A fitted model's guesses for known or invented materials

Within ML-RPBE, orthorhombic gold copper arsenide Au6Cu5As (123) (Immm) is found to have an adsorption energy of H by RPBE of 0.06 eV.